Neural-network predictions for possibly hypothetical materials (not first-principles results).

Task: estimate the ML-r2SCAN result for CsNiC$_2$N$_2$Cl [I4/mmm] (remark: without LO-TO splitting).
Answer: maximum zone-center phonon frequency (no LO-TO splitting) 2263 cm⁻¹

Q: What does ML-r2SCANh give for ilmenite KSbO$_3$ (remark: without LO-TO splitting)?
A: The maximum zone-center phonon frequency (no LO-TO splitting) is 682 cm⁻¹.